Rough figures, taken from calculations and perturbed at random

At the approximate hybrid DFT (HSE06) level, Al on the Hf site (Al(Hf)) in ordered Hf0.5Zr0.5O2 in Pc (ordered alloy) (remark: the host may rearrange around Al_Hf(+1)) shows a (+/0) level relative to the valence band maximum of 0.26 eV.
At the approximate hybrid DFT (HSE06) level, the Ca–C complex (Ca(Hf)–C(O)) in m-hafnia shows a complex binding energy (energy released on pairing) for C(O)^{4+} + Ca(Hf)^{2-} → (C(O)–Ca(Hf))^{2+} of 2.31 eV.
At the approximate hybrid DFT (HSE06) level, the Ga–B complex (Ga(Si)–B(Si)) in diamond cubic silicon in Fd-3m shows an acceptor ionization energy (0/−) of 0.22 eV.
At the approximate hybrid DFT (HSE06) level, C on O's site next to C on O's site in monoclinic ZrO2 in P21/c (remark: a level of C_O–C_O may be missing) shows a (2−/4−) level relative to the valence band maximum of 4.41 eV.
According to approximate hybrid DFT (HSE06), the C–Mg complex (C(i)–Mg(Si)) in 4H-silicon carbide in P6_3mc (remark: Mg_Si–C_i can rearrange into a lower defect) has an acceptor ionization energy (0/−) of 2.22 eV.
According to approximate hybrid DFT (HSE06), Al on Sn's site in rutile SnO2 in P42/mnm has an acceptor ionization energy (0/−) of 0.79 eV.
According to approximate DFT (r2SCAN), migration of the Zr(Al)–v(Al) pair in zinc-blende aluminum arsenide (charge state -2) has an E_mig for 3D diffusion of 2.2 eV.
At the approximate hybrid DFT (HSE06) level, the N–Ge complex (N(O)–Ge(Y)) in C-type yttria (remark: some electrons of Ge_Y–N_O(-3) may be the host's own) shows a (2−/3−) level relative to the valence band maximum of 5.64 eV.
According to approximate DFT (r2SCAN), Pt migration by the interstitial mechanism in InGaAs2 in P-4m2 (ordered zinc-blende, charge +1, unpaired electrons: 1) (remark: The search reached its limit of time before it had tried every likely hop, so a lower path is likelier than usual) has a migration barrier at least along [1 -1 0] of 0.76 eV.
At the approximate hybrid DFT (HSE06) level, the H–B complex (H(i)–B(Ge)) in zinc-blende Si0.5Ge0.5 (ordered alloy) shows a complex binding energy (energy released on pairing) for B(Ge)^{-} + H(i)^{-} → (B(Ge)–H(i))^{2-} of -0.17 eV.
At the approximate hybrid DFT (HSE06) level, the Mg–Mg complex (Mg(Zn)–Mg(Zn)) in wurtzite zinc oxide shows a complex binding energy (energy released on pairing) for Fermi energy at mid-gap of 0.06 eV.
According to approximate hybrid DFT (HSE06), the vacancy–N complex (v(Cu)–N(O)) in cuprite copper(I) oxide has a complex binding energy (energy released on pairing) for Fermi energy at the conduction band edge of -1.31 eV.
According to approximate DFT (r2SCAN), Pd hopping between interstitial positions in zinc-blende boron nitride (charge state 0) has an E_mig for 3D diffusion of 2.17 eV.
According to approximate hybrid DFT (HSE06), the vacancy–vacancy complex (v(O)–v(O)) in α-quartz germania has a complex binding energy (energy released on pairing) for neutral pair from neutral constituents of -0.29 eV.
According to approximate hybrid DFT (HSE06), the vacancy–As complex (v(Cd)–As(Te)) in cubic cadmium telluride (remark: As_Te–v_Cd(+3) can rearrange into a lower defect; As_Te–v_Cd(+2) can rearrange into a lower defect; As_Te–v_Cd can rearrange into a lower defect) has a (3+/2+) level's depth below the conduction band minimum of 0.33 eV.
According to approximate hybrid DFT (HSE06), Ga on Al's site next to Ti on Al's site in alpha-Al2O3 in R-3c has a (+/0) level relative to the valence band maximum of 4.82 eV.
According to approximate hybrid DFT (HSE06), the Ge–Al complex (Ge(Si)–Al(Si)) in beta-silicon nitride (remark: Al_Si–Ge_Si(-3) has rearranged away from the named sites; some electrons of Al_Si–Ge_Si(-3) may be the host's own) has a (−/3−) level relative to the valence band maximum of 4.97 eV.
At the approximate hybrid DFT (HSE06) level, B on Si's site next to P on Si's site in alpha-quartz SiO2 in P3221 (remark: the host may rearrange around B_Si–P_Si(-2)) shows a complex binding energy (energy released on pairing) for B(Si)^{-} + P(Si)^{-} → (B(Si)–P(Si))^{2-} of 0.29 eV.
At the approximate hybrid DFT (HSE06) level, the N–N complex (N(i)–N(i)) in wurtzite gallium nitride in P6_3mc shows a complex binding energy (energy released on pairing) for Fermi energy at the valence band edge of 0.84 eV.
At the approximate hybrid DFT (HSE06) level, the vacancy–S complex (v(P)–S(P)) in zinc-blende gallium phosphide in F-43m (remark: S_P–v_P(-2) can rearrange into a lower defect; S_P–v_P can rearrange into a lower defect; v_P(-3) can rearrange into a lower defect; v_P can rearrange into a lower defect; a lower state of v_P(-3) may be missing) shows a complex binding energy (energy released on pairing) for S(P)^{+} + v(P)^{3-} → (S(P)–v(P))^{2-} of 1.62 eV.
At the approximate hybrid DFT (HSE06) level, the N–Mg complex (N(O)–Mg(Al)) in rhombohedral LAO in R-3c shows a complex binding energy (energy released on pairing) for Mg(Al)^{0} + N(O)^{4+} → (Mg(Al)–N(O))^{4+} of 1.09 eV.
At the approximate hybrid DFT (HSE06) level, the H–vacancy complex (H(i)–v(Hf)) in hafnium silicate in I4_1/amd shows a (−/3−) level relative to the valence band maximum of 1.07 eV.
According to approximate hybrid DFT (HSE06), the Mg–Be complex (Mg(Al)–Be(Al)) in wurtzite aluminum nitride in P6_3mc has a complex binding energy (energy released on pairing) for Be(Al)^{0} + Mg(Al)^{-} → (Be(Al)–Mg(Al))^{-} of -0.1 eV.
According to approximate DFT (r2SCAN), Co hopping between interstitial positions in orthorhombic yttrium fluoride (charge state +3) (remark: At the highest saddle the closed shell isn't the lowest electronic state; If the spin changes on the way, to 4 unpaired electrons, the barrier in r2SCAN could be as low as 2.11 eV; If the spin changes on the way, to 4 unpaired electrons, the barrier in HSE06 could be as low as 1.87 eV; If the spin changes on the way, to 2 unpaired electrons, the barrier in r2SCAN in the smaller cell could be as low as 2.62 eV) has a [0 1 0] migration barrier of 3.29 eV.
According to approximate hybrid DFT (HSE06), C on Ge's site next to Ga on Ge's site in diamond-cubic Ge in Fd-3m has a complex binding energy (energy released on pairing) for C(Ge)^{0} + Ga(Ge)^{-} → (C(Ge)–Ga(Ge))^{-} of 0.23 eV.
According to approximate DFT (r2SCAN), migration of the Ga(Ti)–v(Ti) pair in C54 titanium disilicide has a [1 0 -1] migration barrier of 3.79 eV.
According to approximate hybrid DFT (HSE06), Cu hopping between interstitial positions in garnet YAG (charge state +1) has an E_mig for 3D diffusion of 0.51 eV.
According to approximate hybrid DFT (HSE06), the vacancy–Be complex (v(B)–Be(B)) in c-boron arsenide has a complex binding energy (energy released on pairing) for neutral pair from neutral constituents of 1.02 eV.
At the approximate hybrid DFT (HSE06) level, the H–Re complex (H(i)–Re(W)) in 2H-tungsten diselenide (remark: the donor level of Re_W is probably too deep) shows a complex binding energy (energy released on pairing) for Re(W)^{0} + H(i)^{+} → (Re(W)–H(i))^{+} of 0.16 eV.
According to approximate hybrid DFT (HSE06), F on O's site next to Si on La's site in hexagonal La2O3 in P-3m1 has a complex binding energy (energy released on pairing) for F(O)^{+} + Si(La)^{+} → (F(O)–Si(La))^{2+} of 0.25 eV.
At the approximate DFT (r2SCAN) level, migration of the Si(In)–v(In) pair in zinc-blende indium phosphide (charge state -2) shows an E_mig for 3D diffusion of 2.85 eV.
At the approximate hybrid DFT (HSE06) level, the Ti–B complex (Ti(Mg)–B(Mg)) in B1 magnesium oxide (remark: B_Mg–Ti_Mg can rearrange into a lower defect) shows a complex binding energy (energy released on pairing) for Fermi energy at the valence band edge of -0.1 eV.